Q: What does ML-r²SCAN give for cubic spinel nickel rhodite?
A: The binding energy of the electron polaron is 30 meV.